Estimated by a model fitted to DFT

Pm-3m LiTl(100) on Fm-3m PrH2(111) by ML-predicted r2SCAN+rVV10 → ideal work of separation 1.16 J m-2
La (001) in contact with SiC (110) (zinc blende type) by ML-predicted r2SCAN+rVV10 (remark: this method failed its lab check) → ideal work of separation 2.79 J m-2
Cd (0001) [P6$_3$/mmc] grown on BaTe (100) [Fm-3m] by ML-predicted r2SCAN+rVV10 (remark: this method failed a lab check: work of separation) → ideal work of separation 0.57 J m-2
C (0001) [P6$_3$/mmc] grown on CaWO$_4$ (001) [I4$_1$/a] by ML-predicted r2SCAN+rVV10 (remark: this method failed a lab check: work of separation) → ideal work of separation 0.31 J m-2
I4/mcm CoSn2(100) on P63/mmc CrSb(10-10) by ML-predicted r2SCAN+rVV10 → ideal work of separation 1.2 J m-2
Cmcm HfGe2(001) on Cmc21 WP2(021) by ML-predicted r2SCAN+rVV10 → ideal work of separation 1.71 J m-2
Ti$_3$O (10-11) [P-31c] grown on Ta$_2$GaC (0001) [P6$_3$/mmc] by ML-predicted r2SCAN+rVV10 → ideal work of separation 4.31 J m-2
BaO (100) [Fm-3m] grown on Be$_2$C (111) [Fm-3m] by ML-predicted r2SCAN+rVV10 → ideal work of separation 1 J m-2
P63/mmc InSe(0001) on Pnma YF3(101) by ML-predicted r2SCAN+rVV10 → ideal work of separation 0.26 J m-2
P63/mmc Hf(0001) on P63/mcm Zr5Ge3(10-10) by ML-predicted r2SCAN+rVV10 → ideal work of separation 3.71 J m-2
P-6m2 ZrTe(11-20) on R-3m TlErS2(0001) by ML-predicted r2SCAN+rVV10 (remark: this method failed a lab check: work of separation) → ideal work of separation 0.75 J m-2
K (110) in contact with zircon-structured YVO$_4$ (110) by ML-predicted r2SCAN+rVV10 (remark: this method failed a lab check: a work of adhesion's change between two substrates) → ideal work of separation 0.71 J m-2